Machine-learning estimates, not calculations

ML-predicted HSE06 predicts that a nearest-neighbor Be<sub>i</sub>–Fe<sub>i</sub> pair in C (Fd-3m) has a binding energy of the complex (energy released on pairing) for neutral defects of 1.6 eV.
ML-estimated HSE06 gives a nearest-neighbor N<sub>O</sub>–Cu<sub>i</sub> pair in monoclinic O<sub>2</sub>Zr (P2<sub>1</sub>/c) a binding energy of the complex (energy released on pairing) for neutral defects of 3.93 eV.
ML-estimated HSE06 gives a nearest-neighbor Lu<sub>Ga</sub>–Ga<sub>i</sub> pair in wurtzite GaN a binding energy of the complex (energy released on pairing) for neutral defects of 0.39 eV.
ML-HSE06 gives a nearest-neighbor Ni<sub>B</sub>–P<sub>B</sub> pair in BN (F-43m) a binding energy of the complex (energy released on pairing) for Ni<sub>B</sub>[-1] + P<sub>B</sub>[0] -> (Ni<sub>B</sub>-P<sub>B</sub>)[-1] of 2.26 eV.